Surrogate-model predictions for real and hypothetical materials:

ML-r2SCAN meta-GGA run on V3Sn on Si (100), with In segregated at the interface finished: interface energy = 0.80 J/m²
ML-r2SCAN meta-GGA run on VPd2 on AlN(0001) finished: interface energy = 2.06 J/m²
ML-r2SCAN meta-GGA run on V3Rh on BAs (001) finished: interface energy = 1.21 J/m²
ML-r2SCAN meta-GGA run on LaGa2 on AlAs (110) finished: interface energy = 0.24 J/m²
ML-r2SCAN meta-GGA run on Ti3AlC2 on Si(001), with segregated Bi finished: interface energy = -0.12 J/m²
ML-r2SCAN meta-GGA run on La2Sn5 on InP(110) finished: interface energy = 0.07 J/m²
ML-r2SCAN meta-GGA run on RuO2 on SiGe (110) finished: interface energy = -4.53 J/m²
ML-r2SCAN meta-GGA run on Re on Ge (110) finished: interface energy = 1.41 J/m²